Approximate values from a learned model for real and hypothetical materials.

When orthorhombic PoGe₃F₇ (space group Cccm) is calculated with ML-r2SCAN+U, the E_f is -2.01 eV/atom. We ran ML-r²SCAN on monoclinic ordered Sr₀.₅Ca₀.₅LiF₃ (space group C2/c) and found that its electron effective mass m* is 0.62 m_e. We ran ML-r²SCAN on crystalline W₃PtC₄ on alumina, with 7 O/nm² at the interface (remark: a learned potential made the glass) and found that its W_sep (unrelaxed) is 1.66 J/m². When tetragonal Sr₄LaAl₅ (space group P4/mmm) is calculated with ML-r²SCAN, the plasma frequency is 3.90 eV. We ran ML-r²SCAN on orthorhombic CsK₂TlO₂ (space group Pnma) and found that its estimated bandgap is 2.01 eV. We ran ML-r2SCAN+rVV10 on orthorhombic BaSiN₂(010) on top of cubic boron nitride (110) (remark: this method failed a lab check) and found that its ideal work of separation is 0.46 J/m². We ran ML-r²SCAN on monoclinic Lu₂ScNb₆Zn₃N₁₅ (space group C2/m) (temperature: 300) and found that its Tr(κL)/3 of the isotopically pure material at 300 K (BTE, r2SCAN functional) is 4.6 W m-1 K-1. We ran an ML model of a dielectric-dependent hybrid with spin–orbit coupling on the β-Al₀.₂₅In₀.₂₅Ga₁.₅O₃/β-(InₓGa₁₋ₓ)₂O₃ (x = 0.25) interface, coherently strained to (001)-oriented β-Al₀.₇₅Ga₁.₂₅O₃ (remark: this method failed a lab check) and found that its conduction band discontinuity ΔEc (positive if higher in β-In₀.₅Ga₁.₅O₃) is -0.39 eV. We ran ML-r2SCAN+rVV10 on triclinic UO₂(ClO₄)₂ (space group P-1) and found that its effective hole mass is 18.8 m_e. When tetragonal SiSb₂PSe₂S₄ (2 1 0) (space group P4₂/m) is calculated with ML-r2SCAN+rVV10, the surface energy γ is 0.23 J/m². We ran ML-r²SCAN on the (010) surface of LiLa2BiO6 (space group P21/c) and found that its surface energy γ is 0.97 J/m². When cubic Ca₁₃Cd₄Rh₁₂ (3 1 0) (space group I-43m) is calculated with ML-GGA-PBEsol, the surface energy γ is 1.02 J/m². We ran ML-r²SCAN on the (11-1) surface of SiTe2O8 (space group P2/c) and found that its surface energy γ is 1.02 J/m². When tetragonal SrAuGa₃ (space group I4mm) is calculated with ML-r²SCAN, the plasma frequency is 5.94 eV. We ran ML-r2SCAN+rVV10 on rhombohedral Sr₃Dy₂Se₆ (01-18) (space group R-3m) (remark: 4f levels left out) and found that its ionisation energy is 4.98 eV. When monoclinic SnS₃ (space group P2₁/m) is calculated with ML-optB86b-vdW, the E_f is -0.22 eV/atom. We ran ML-r2SCAN+rVV10 on amorphous Hf88Al12 oxynitride with 13% N (remark: a learned potential made the glass) and found that its elastic modulus (E) is 158 GPa. We ran ML-r²SCAN on orthorhombic CaTi₂SnO₆ (space group Pmc2₁) and found that its estimated bandgap is 1.70 eV. We ran ML-r2SCAN and HSE06 on NiY2O4 (space group I41/amd) and found that its high-frequency relative permittivity is 3.94. We ran ML-r2SCAN+rVV10 on cubic magnesium aluminate (110) on top of monoclinic CaGa₄O₇(20-1) (remark: this method failed a lab check) and found that its ideal work of separation is 2.12 J/m². When orthorhombic Sr₄CaCdSi₈B₄O₂₈ (space group Fmm2) is calculated with ML-PBE0, the estimated bandgap is 7.08 eV. We ran ML-HSE06 on orthorhombic antimony sulfobromide (SbSBr) (space group Pnma) and found that its estimated bandgap is 2.34 eV. When cubic Sr₄Sc₆O₁₂Se (space group I-43m) is calculated with ML-r²SCAN, the static εr is 17.1. We ran ML-r²SCAN on monoclinic RuVO₅ (space group P2₁/c) and found that its E_f is -1.73 eV/atom. We ran ML-HSE06 on La3In2GaAs4Se3 (space group R3c) and found that its estimated bandgap is 1.15 eV. When orthorhombic KSi₂N₃ (1 1 0) (space group Cmc2₁) is calculated with ML-r2SCAN+rVV10, the ionisation energy is 3.44 eV. We ran ML-rev-vdW-DF2 on trigonal PrFe₂O₆ (space group P-3m1) (remark: 4f levels left out) and found that its estimated bandgap is 0.00 eV. We ran ML-r2SCAN+rVV10 on the indium(101)/1L platinum ditelluride contact and found that its Wad (unrelaxed) is 0.57 J/m². When the point defect C_As in monoclinic lanthanum diarsenide (LaAs₂) (space group P2₁/c) is calculated with ML-DD-RSH-CAM (remark: further charges may be stable), the (0/1-) defect level above the top of the valence band is 0.16 eV. We ran ML-HSE06 on orthorhombic ordered Cs₀.₇₅Na₀.₂₅I (space group Cmmm) and found that its estimated bandgap is 4.73 eV. When monoclinic Na₃CeF₇ (space group Cm) is calculated with ML-HSE06, the high-frequency relative permittivity is 2.11. We ran ML-r2SCAN+rVV10 on tetragonal Ga₂AsP(100) [zincblende (110)] on top of rhombohedral bismuth telluride (0001) (remark: this method failed a lab check) and found that its ideal work of separation is 0.28 J/m².